ML estimates for real and hypothetical materials:

We ran ML-r²SCAN on the (302) facet of Al<sub>2</sub>Au<sub>2</sub>Ba in Pnma and found that its surface energy is 0.84 J/m2. When amorphous Zr–Cu–Ni (65 at.% Zr, 19 at.% Cu and 16 at.% Ni) is calculated with ML-r²SCAN (remark: a learned potential made the glass), the formation energy is -0.09 eV/atom. When paired V-on-Co and Co-on-V antisites in VCo<sub>2</sub>Ge in Fm-3m (charge: 0) is calculated with ML-r²SCAN, the energy to exchange two nearby atoms is 1.05 eV. We ran ML-r2SCAN+U on NbCrLi<sub>4</sub>O<sub>6</sub> in C2 and found that its mean electron effective mass is 2.35 m_e. We ran ML-r²SCAN on GaTl<sub>7</sub>Al<sub>7</sub>TaO<sub>25</sub> in Pm and found that its electronic permittivity is 5.02. When AlGaCo2Ni4B4O16 in P2221 is calculated with ML-r2SCAN+U, the bulk modulus is 217 GPa. We ran ML-r2SCAN+rVV10 with HSE06 band edges on cubic BaS (100) with a L10 MnPt (001) overlayer (remark: this method failed a lab check) and found that its electron barrier is 0.62 eV. When cubic Si (100) with a cubic HfC (100) overlayer is calculated with ML-r2SCAN+rVV10 with HSE06 band edges (remark: this method failed a lab check), the electron barrier is 0.51 eV. When the (100) facet of Ni<sub>3</sub>Cd<sub>2</sub>Y<sub>8</sub>Te<sub>5</sub> in C2/m is calculated with ML-r²SCAN, the work function is 3.77 eV. When Al<sub>4</sub>NbTi<sub>11</sub> in Amm2 is calculated with ML-r²SCAN, the formation energy is -0.24 eV/atom. When Pd<sub>2</sub>RhIr in Cm is calculated with ML-r²SCAN, the formation energy is 0.08 eV/atom. We ran ML-HSE06 on GaV<sub>2</sub>Eu<sub>2</sub>SrO<sub>8</sub> in Fd-3m and found that its predicted band gap is 0.14 eV. When TiS<sub>3</sub> monolayer supported on VS<sub>2</sub> is calculated with ML-r2SCAN+rVV10, the unrelaxed work of separation is 0.31 J/m². When the monoclinic Ta<sub>2</sub>O<sub>5</sub> (100)/cubic C (100) heterojunction is calculated with ML-r2SCAN+rVV10 with HSE06 band edges, the valence offset (film less substrate) is -2.69 eV. We ran ML-r²SCAN on the (112) facet of Cu<sub>3</sub>Au in I4/mmm and found that its adsorption energy of F by r2SCAN is -0.40 eV. We ran ML-r2SCAN, quasi-harmonic to first order on Ni<sub>4</sub>CaSi in Cmmm and found that its mean linear thermal expansion at 300 K by r2SCAN is 11.4 10⁻⁶/K.